compound & space group & functional & total (electronic + ionic) dielectric constant \\
\hline
Cr4Ti5PbO18 & No. 1 & ML-r²SCAN, with HSE06's ε∞ & 31 \\
CoMnV4O12 & No. 12 & ML-r²SCAN+U and HSE06 & 11 \\